Task: estimate the ML-r²SCAN result for Hf3TaSb6P3N2O36 (Pc).
Answer: effective hole mass 11.5 mₑ

Q: What does ML-r2SCAN with HSE06 band edges give for the Si_{Ga} defect in GaAl3N4 (Pmn21) (remark: further charges may be stable)?
A: The (0/+) thermodynamic transition level above the valence band edge is 4.94 eV.

Task: estimate the ML-r2SCAN+rVV10 result for melt-quenched amorphous (PbO)0.78(Nb2O5)0.22 (remark: a learned potential made the glass).
Answer: Young's modulus E 36.8 GPa

Q: What does ML-HSE06 give for CsNaNpBr6 (P-31c)?
A: The estimated band gap E_g is 3.24 eV.

Q: What does ML-r2SCAN with HSE06's shift give for amorphous As24Sb23Se53 (remark: a learned potential made the glass; this method failed a lab check)?
A: The estimated optical band gap (Tauc) is 1.31 eV.

Q: What does ML-r2SCAN+rVV10 give for La3ZnSn2 (Cmcm)?
A: The shear modulus G is 31.6 GPa.

Q: What does ML-r²SCAN give for YRh2Al2B (P4/mmm)?
A: The ρ(300 K) is 25.9 uOhm cm.

Q: What does ML-r²SCAN give for melt-quenched amorphous (Y2O3)0.575(SiO2)0.425 (remark: a learned potential made the glass)?
A: The formation energy is -3.47 eV/atom.

Task: estimate the ML-r²SCAN result for Ba6InGa3Si3Ag2Ge (Cmcm).
Answer: estimated band gap E_g 0.00 eV

Task: estimate the ML-r2SCAN+rVV10 with HSE06 band edges result for Bi(0001) on Na2O(111) (antifluorite structure).
Answer: E_c − E_F at the interface 2.54 eV

Task: estimate the ML-r2SCAN with HSE06's shift result for melt-quenched amorphous Ge18As17Se65 (remark: a learned potential made the glass; this method failed a lab check).
Answer: estimated optical band gap (Tauc) 1.73 eV

Q: What does ML-r2SCAN+rVV10 give for melt-quenched amorphous (La2O3)0.266(SrO)0.392(ZrO2)0.342 (remark: a learned potential made the glass)?
A: The mass density ρ_m is 5.43 g/cc.

Q: What does ML-r2SCAN with HSE06 band edges give for the Mg_{La} defect in La2SiO5 (P21/c) (optimal growth conditions for forming the defect) (remark: further charges may be stable)?
A: The defect formation energy at mid-gap is 0.75 eV.

Task: estimate the ML-HSE06 result for Sr2Pr2CuW2O12 (R-3m).
Answer: electronic dielectric constant 4.41

Q: What does an ML model of a dielectric-dependent hybrid + spin-orbit coupling give for Sr0.5Ca0.5TiO3/KTaO3 on SrTiO3(001) (remark: this method failed a lab check)?
A: The conduction-band offset (KTaO3 minus Sr0.5Ca0.5TiO3) is -0.19 eV.

Q: What does ML-r2SCAN with HSE06 band edges give for the Tb_{Al} defect in Cu2Al2TeSe3 (C2) (optimal growth conditions for forming the defect) (remark: further charges may be stable)?
A: The defect formation energy at mid-gap is 1.53 eV.

Task: estimate the ML-r²SCAN result for Sc2Cu2Ga (Pmna).
Answer: plasma frequency 3.58 eV

Task: estimate the ML-r²SCAN result for Zr3NbFePt6Rh3 (Fmmm).
Answer: heat of formation -0.89 eV/atom

Task: estimate the ML-r2SCAN+rVV10 result for amorphous Sn53Al28In19 oxide (remark: a learned potential made the glass).
Answer: Young's modulus E 134 GPa

Task: estimate the ML-r²SCAN result for TaV2Co5 (I4/mmm).
Answer: plasma frequency 2.98 eV

Task: estimate the ML-r2SCAN+rVV10 result for Ag(001) on Ga2O3(100) (β-gallia structure) (remark: this method failed a lab check).
Answer: interfacial work of separation 0.70 J/m²

Task: estimate the ML model of a dielectric-dependent hybrid + spin-orbit coupling result for the CaZr0.5Hf0.5O3–BaSn0.5Ge0.5O3 heterointerface grown on BaSnO3(001) (remark: this method failed a lab check).
Answer: valence-band offset (CaZr0.5Hf0.5O3 minus BaSn0.5Ge0.5O3) -0.29 eV

Q: What does ML-r2SCAN with HSE06 band edges give for the N_{O} defect in Sr3Ta6C4O26 (P-62m) (optimal growth conditions for forming the defect) (remark: further charges may be stable)?
A: The defect formation energy at mid-gap is 3.04 eV.

Q: What does an ML model of a dielectric-dependent hybrid + spin-orbit coupling give for the BiAl0.75Sc0.25O3–LaAl0.75Sc0.25O3 heterointerface grown on LaScO3(001) (remark: this method failed a lab check)?
A: The valence-band offset (BiAl0.75Sc0.25O3 minus LaAl0.75Sc0.25O3) is 0.64 eV.

Task: estimate the ML-r²SCAN result for Nb2Al7Te (P-3m1).
Answer: heat of formation -0.26 eV/atom

Task: estimate the ML-r²SCAN result for amorphous Ti63W32Co5 (remark: a learned potential made the glass; the modulus is about 15% above a fully relaxed glass's).
Answer: Young's modulus E 111 GPa

Task: estimate the ML-r2SCAN with HSE06 band edges result for Cl on O's site in Sr2ZnO3 (Imm2) (remark: further charges may be stable).
Answer: (0/+) thermodynamic transition level above the valence band edge 3.25 eV

Q: What does ML-r2SCAN with hybrid band edges give for amorphous ScN on GaSb (remark: a learned potential made the glass; this method failed a lab check)?
A: The conduction-band offset (ScN minus GaSb) is 0.66 eV.

Q: What does ML-r²SCAN give for a ZrGe/InGaAs2(001) Schottky junction?
A: The interfacial energy per unit area (γ_int) is 0.34 J/m².

Task: estimate the ML-DD-RSH-CAM result for the V_{C} defect in Mg2C3 (C2/m) (remark: further charges may be stable).
Answer: (-/0) thermodynamic transition level above the valence band edge 2.04 eV

Q: What does ML-r²SCAN give for the (010) surface of Nb2FeB2 (Immm)?
A: The work function is 4.25 eV.

Task: estimate the ML-PBEsol result for Cu3ZnSi (R-3m).
Answer: ρ(300 K) 8.9 uOhm cm